Estimates, from a fitted model

# ML-estimated band gap energy [eV]; ML-estimated α_L [10⁻⁶/K]; ML-estimated volume per atom [Å³/atom]
Sn$_{0.99}$Ge$_{0.01}$Se: 0.88, 17, 26.7
Cu2HgSnS3.8O0.2: 0.94, 8, 20.9
DyCl$_3$O$_9$: 6.88, 34, 14.68
RbNa$_2$(OH)$_3$: 5.10, 26, 12.15
Ti$_{0.1}$Te$_{0.9}$O$_2$: 3.37, 15, 14.43
P$\bar{1}$ V$_{0.06}$Bi$_3$P$_{0.94}$O$_7$: 3.24, 13, 14.63
Sr$_{0.7}$Ba$_{0.3}$As$_2$H$_4$O$_8$: 5.07, 16, 11.91
Ag2NiSe4Sn: 0.85, 10, 24.2
K$_6$Ga$_2$B$_4$PtO$_{13}$: 2.80, 19, 14.41
Cd2Os1.98Re0.02O7: 0.08, 4.5, 11.99
Rb3SI: 3.17, 33, 42.7
GaAg$_{1.75}$Sb$_{5.75}$Se$_{8.25}$S$_{2.75}$: 1.17, 16, 25.6
Mg$_2$Al$_2$S$_3$Te$_2$: 3.29, 11, 23.7
K3Cr2Bi3S12: 1.09, 20, 25.2
SrHf$_{0.29}$Ti$_{0.71}$O$_3$: 3.30, 10, 12.40
PbTe$_{0.98}$I$_{0.02}$: 0.32, 21, 33.3